Estimated by a model fitted to DFT

* BaS(100) on Cu₂SnS₃(010): surrogate r2SCAN+rVV10 work of separation 0.6 J/m²